Machine-learning estimates, not calculations

Formula & Theory & Remark & Result \\
\hline
ZrIr$_{3}$ (100)/HfGeO$_{4}$ (001) interface & ML-predicted r2SCAN+rVV10 & this method failed a lab check: work of separation & separation work 2 J/m² \\
TiAl$_{3}$ (101)/MgTe (10$\bar{1}$0) interface & ML-predicted r2SCAN+rVV10 & this method failed a lab check: work of separation & separation work 1.2 J/m² \\
Al (100)/LuPd (100) interface & ML-predicted r2SCAN+rVV10 & - & separation work 3 J/m² \\
VNi$_{3}$ (001)/Au (111) interface & ML-predicted r2SCAN+rVV10 & - & separation work 3.7 J/m² \\
TiGa$_{3}$ (101)/Cu (110) interface & ML-predicted r2SCAN+rVV10 & - & separation work 3.3 J/m² \\
Sn-ended 211 MAX-type Ti$_{2}$SnC (0001) covered by Co (0001) & ML-predicted r2SCAN+rVV10 & this method has passed no lab check, and failed one on pairs that react & ideal work of separation (W$_{sep}$) 3.1 J/m² \\
Pm-3m YAg(110) on Pm-3m KMgH3(110) & ML-predicted r2SCAN+rVV10 & this method failed a lab check: work of separation & separation work 1.1 J/m² \\
CaTi$_{2}$O$_{4}$ (010)/HoRh (110) interface & ML-predicted r2SCAN+rVV10 & - & separation work 2.5 J/m² \\